Compound  Space group  Theory  Gravimetric heat capacity at constant volume (298 K) [J g⁻¹ K⁻¹]
Ca₂MgAs₂  Cmc2₁  ML-r²SCAN+rVV10  0.459
CaIrSiO6  P-31c  ML-r2SCAN  0.431
ZrMnS₆  Pm  ML-r²SCAN+rVV10  0.521
MgCl₂  R3̄m  ML-r²SCAN+rVV10  0.718
CdCl₂  Pnnm  ML-r²SCAN+rVV10  0.389
CuPtCl₆  C2  ML-r²SCAN+rVV10  0.390
Ba₅Pt₂O₉  P321  ML-r2SCAN  0.274
Ag₂Pd₃O₈  C2/m  ML-r2SCAN  0.378